| crystal | symmetry | system | theory | phonon frequency at which cumulative κ$_{lat}$ reaches 50% of the total [cm^-1] |
|---|---|---|---|---|
| MgCaSnO$_{4}$ (magnesium calcium tin oxide) | Imma | for T = 300 K | ML-DFT-r2SCAN | 67.2 |